{"compound": "LiBr(100) (Fm3̄m) on top of NdSb(100) (Fm3̄m)", "method": "ML-r2SCAN+rVV10", "remark": "this method failed a lab check", "work of separation [J/m²]": 0.42}
{"compound": "BeS(110) (F4̄3m) on top of KTaO₃(110) (Pm3̄m)", "method": "ML-r2SCAN+rVV10", "remark": "this method failed a lab check", "work of separation [J/m²]": 1.05}
{"compound": "RhF₃(011̄2) (R3̄c) on top of BAs(110) (F4̄3m)", "method": "ML-r2SCAN+rVV10", "remark": "this method failed a lab check", "work of separation [J/m²]": 2.16}
{"compound": "I-42d ZnGeAs2(101) on Fm-3m PbSe(100)", "method": "ML-r2SCAN+rVV10", "remark": "this method failed a lab check", "work of separation [J/m²]": 0.47}